Learned estimates of DFT results for materials that may not exist:

ML-r2SCAN+rVV10 run on tetragonal ZrS(001)/cubic ThN(100) interface (remark: this method failed a lab check) finished: work of separation per unit area = 1.2 J/m²